| Formula | Space group | Functional | Remark | Result |
|---|---|---|---|---|
| Cu(111)/ML ZrS3 contact | - | ML-r2SCAN+rVV10 with HSE06 band edges | this method failed a lab check | electron barrier 0.15 eV |
| RuB2(100) (Pmmn) on top of ThRh3(110) (Pm-3m), coincidence cell 3 | - | ML-r2SCAN+rVV10 | this method failed a lab check | work of separation 4.42 J/m² |
| Ac3Cu4Si4 (104) surface | P-4m2, tetragonal | ML-r2SCAN meta-GGA | - | surface energy 1.06 J/m² |
| Pa-3 PdAs2(100) on R-3m SnSb2Te4(0001) | - | ML-r2SCAN+rVV10 with HSE06 band edges | this method failed a lab check | electron barrier 0.00 eV |
| Sc4NbZn5 | P4/mmm, tetragonal | ML-r2SCAN meta-GGA | - | plasma frequency 3.28 eV |
| ScTiAu6 | C2/m | ML-r2SCAN meta-GGA | - | energy of formation -0.49 eV per atom |
| Ga2SiSe | Pna21, orthorhombic | ML-HSE06 + SOC | - | mean electron mass 0.30 electron masses |
| a-Ti-Si-Bi (11 at.% Si and 10 at.% Bi, balance Ti) | - | ML-r2SCAN meta-GGA | a learned potential made the glass | density 5.43 g/cm³ |